Machine-learning estimates, not calculations

Within ML-estimated HSE06, the H_{i}–K_{Si} center in Si (silicon) (remark: shallow levels aren't counted) is found to have a (-2/-1) charge transition level above the VBM of 1.12 eV.